Note: every value here is a machine-learned estimate of the named method's result; none was calculated or measured. Some random noise has been added.

Within the estimated HSE06 approximation, the pair dissociation energy (energy needed to split the neutral pair into isolated neutral defects) for one Pt atom in place of a host Si atom with the Co interstitial as its nearest neighbour in 3C-SiC takes the value 2.6 eV.
System: a pair of adjacent defects in SiGe, ordered as zinc blende (the real alloy is random) comprising an interstitial Zn atom and Sr at a site normally held by Si; functional: estimated HSE06; pairing energy (isolated neutral defects minus neutral pair, positive if bound): about 3.0 eV.
Estimated r2SCAN | the Ta(110)/tetragonal zirconia-type HfO2(101) interface after the addition of N at an areal density of 3.0 nm^-2 (remark: not checked against measurements) | work of adhesion (energy per area to part the interface into relaxed surfaces, leaving the impurity where the energy is lower) | about 1.5 J/m2
Checked the estimated HSE06 pair binding energy (energy of the isolated neutral defects minus that of the neutral pair) for the nearest-neighbour pair of F substituting for Si and Co at a site normally held by Si in SiGe, ordered as zinc blende (the real alloy is random) and got 1.13 eV.
Q: What is the estimated r2SCAN bulk-to-interface segregation energy for an interface between amorphous Zn0.7Zr0.3O1.3 and Si(001) containing interstitial W (remark: an idealized interface; a learned potential made the glass)? A: about -0.01 eV.
